# Properties predicted by machine learning for materials that may not exist

| crystal | method | remark | result |
|---|---|---|---|
| cubic CaO(100)/rock-salt NiO(100) heterojunction | ML-r²SCAN+rVV10 with HSE06 band edges | - | valence band lineup (CaO measured from NiO) -0.74 eV |
| P42/mnm MgF2(101) on P3221 SiO2(10-10) | ML-r²SCAN+rVV10 with HSE06 band edges | - | valence band lineup (MgF2 measured from SiO2) -1.14 eV |
| rhombohedral Ba2BiSbO6(01-12)/4H-CdBr2(0001) [4H polytype] heterojunction | ML-r²SCAN+rVV10 with HSE06 band edges | - | valence band lineup (Ba2BiSbO6 measured from CdBr2) 3.43 eV |
| tetragonal AuI(001)/rock-salt MgO(100) heterojunction | ML-r²SCAN+rVV10 with HSE06 band edges | - | valence band lineup (AuI measured from MgO) 1.25 eV |
| cubic Tl2PtCl6(111)/rhombohedral MoS2(0001) heterojunction | ML-r²SCAN+rVV10 with HSE06 band edges | - | valence band lineup (Tl2PtCl6 measured from MoS2) -1.67 eV |
| cubic CdF2(110)/rock-salt TbN(100) heterojunction | ML-r²SCAN+rVV10 with HSE06 band edges | 4f levels left out | valence band lineup (CdF2 measured from TbN) -4.53 eV |
| trigonal Li2CeN2(0001)/orthorhombic Ta3N5(001) heterojunction | ML-r²SCAN+rVV10 with HSE06 band edges | - | valence band lineup (Li2CeN2 measured from Ta3N5) -0.15 eV |
| rhombohedral Bi2Te2Se(0001)/monoclinic Bi2In4S9(100) heterojunction | ML-r²SCAN+rVV10 with HSE06 band edges | - | valence band lineup (Bi2Te2Se measured from Bi2In4S9) 1.59 eV |
| orthorhombic AlGaN2(010) [wurtzite (10-10)]/anti-Ruddlesden-Popper Ca4P2O(001) heterojunction | ML-r²SCAN+rVV10 with HSE06 band edges | - | valence band lineup (AlGaN2 measured from Ca4P2O) -1.51 eV |
| C2/c ZnSiO3(100) on Cc Cu2SiS3(010) | ML-r²SCAN+rVV10 with HSE06 band edges | - | valence band lineup (ZnSiO3 measured from Cu2SiS3) -2.77 eV |
| cubic MgAl2O4(100)/monoclinic B4C(010) heterojunction | ML-r²SCAN+rVV10 with HSE06 band edges | - | valence band lineup (MgAl2O4 measured from B4C) -3.19 eV |
| Cmce P(010) on P-4m2 InGaP2(100) [zincblende (110)], fit 2 | ML-r²SCAN+rVV10 with HSE06 band edges | - | valence band lineup (P measured from InGaP2) 0.84 eV |
| TiO2(100) (P4_2/mnm)/trigonal SiO2(10-10) heterojunction | ML-r²SCAN+rVV10 with HSE06 band edges | - | valence band lineup (TiO2 measured from SiO2) 1.29 eV |
| tetragonal CdZnTe2(100) [zincblende (110)]/orthorhombic SrBi2Ta2O9(100) heterojunction | ML-r²SCAN+rVV10 with HSE06 band edges | - | valence band lineup (CdZnTe2 measured from SrBi2Ta2O9) 2.66 eV |
| Fm-3m Mg2Ge(111) on Cmcm MgCoS(001) | ML-r²SCAN+rVV10 with HSE06 band edges | - | valence band lineup (Mg2Ge measured from MgCoS) 0.70 eV |
| rhombohedral AgScO2(0001)/cubic BaZrO3(100) heterojunction | ML-r²SCAN+rVV10 with HSE06 band edges | - | valence band lineup (AgScO2 measured from BaZrO3) 1.25 eV |
| orthorhombic Ag2SiO3(010)/monoclinic Ga2Se3(010) heterojunction | ML-r²SCAN+rVV10 with HSE06 band edges | - | valence band lineup (Ag2SiO3 measured from Ga2Se3) -0.61 eV |
| orthorhombic CaB2O4(101)/monoclinic Al2O3(100) heterojunction | ML-r²SCAN+rVV10 with HSE06 band edges | - | valence band lineup (CaB2O4 measured from Al2O3) -0.60 eV |
| cubic BN(100)/monoclinic Al2O3(100) heterojunction | ML-r²SCAN+rVV10 with HSE06 band edges | - | valence band lineup (BN measured from Al2O3) 2.45 eV |
| R3m GeTe(11-20) on P-4m2 CdZnTe2(112) [zincblende (110)] | ML-r²SCAN+rVV10 with HSE06 band edges | - | valence band lineup (GeTe measured from CdZnTe2) 0.61 eV |
| R-3 NiTiO3(0001) on P63mc CdS(0001)A | ML-r²SCAN+rVV10 with HSE06 band edges | - | valence band lineup (NiTiO3 measured from CdS) -0.77 eV |
| P4mm BaTiO3(100) on P42/mnm SnO2(100), fit 2 | ML-r²SCAN+rVV10 with HSE06 band edges | - | valence band lineup (BaTiO3 measured from SnO2) 0.87 eV |
| rhombohedral TlErS2(0001)/ferroelectric orthorhombic HfO2(210) heterojunction | ML-r²SCAN+rVV10 with HSE06 band edges | 4f levels left out | valence band lineup (TlErS2 measured from HfO2) 3.23 eV |
| trigonal GaPO4(0001)/tetragonal InPS4(100) heterojunction | ML-r²SCAN+rVV10 with HSE06 band edges | - | valence band lineup (GaPO4 measured from InPS4) -1.64 eV |